Machine-learning estimates, not calculations

{"formula": "theta-Al2O3", "case": "B atom occupying an Al lattice site neighboring a F atom occupying an O lattice site", "xc": "ML-estimated HSE06", "binding energy E_b for neutral defects (positive means attraction) [eV]": 0.84}
{"formula": "β-Si3N4", "sg": "P63/m", "case": "Mg atom occupying a Si lattice site neighboring a Mn interstitial defect", "xc": "estimated HSE06", "remark": "shallow levels aren't counted", "(0/-) charge transition level above the VBM [eV]": 3.01}